Estimates, from a fitted model

The ML-estimated in-plane lattice constant characteristic of hexagonal Rb3Ti2Cl9 (#194) is 6.73 Å.
The ML-estimated in-plane lattice constant characteristic of tetragonal RbSrAs (#129) is 6.43 Å.
The ML-estimated in-plane lattice constant characteristic of tetragonal ErGa4Sn2 (#139) is 7.63 Å.